Note: every value here is a machine-learned estimate of the named method's result; none was calculated or measured. Some random noise has been added.

Result for an overlayer of Rh(111) on rock salt-type LiF(110) with H at 3.8 atoms per nm² at the buried interface (remark: not checked against measurements), estimated DFT (r2SCAN) level, relaxed work of separation: 0.3 J/m^2.
Estimated vacancy-dopant cluster binding energy (amount by which the neutral cluster lies below all its isolated neutral parts) for the P3GeV complex in diamond cubic Si (estimated hybrid DFT (HSE06)): 5.55 eV.
If you need the interfacial dopant segregation energy for an interstitial O atom sitting between the ScZn film and the Si(100) surface (remark: an idealized interface), estimated DFT (r2SCAN) gives -2.05 eV.
System: a complex of Ta on a lattice site and Pt on a lattice site ($\mathrm{Ta_{Si}}$–$\mathrm{Pt_{Si}}$) in diamond cubic silicon; functional: estimated hybrid DFT (HSE06); complex binding energy for neutral pair from neutral constituents (positive means attraction): 1.8 eV.
[estimated hybrid DFT (HSE06)] The binding energy of the complex for neutral defects (energy released on pairing) for As on Ge's site next to Fe on Ge's site in zinc-blende SiGe (F-43m, an ordered alloy) is 1.4 eV.
The estimated hybrid DFT (HSE06) value of the pairing energy (neutral pair from neutral constituents, positive if bound) for a Mn–Cr defect pair (Mn_i–Cr_i) in monoclinic HfO2 is 1.1 eV.
Estimated DFT (r2SCAN) predicts the work of separation (relaxed separated slabs minus the joined interface, per unit area, with the impurity on its preferred side) for β-YF3-type YF3(111) coated with Ag(111), with Zr at a dose of 6.7e14 cm^-2 at the boundary (remark: not checked against measurements) to be 1.2 J/m^2.
Applied to Ge at a site normally held by Si at the interface that Si(111) forms with Gd5Si3 (remark: an idealized interface), estimated DFT (r2SCAN) gives the segregation energy as 0.0 eV.
As for the Cr–Se complex (Cr_{Ti}–Se_{O}) in tetragonal strontium titanate (#140), the pair binding energy (energy cost of separating the pair) for neutral pair from neutral constituents with estimated hybrid DFT (HSE06) comes out at 1.4 eV.
System: Au on Ge's site next to Hf on Ge's site in zinc-blende SiGe (F-43m, an ordered alloy); functional: estimated hybrid DFT (HSE06); pairing energy (neutral defects, energy cost of separating the pair): about 0.4 eV.
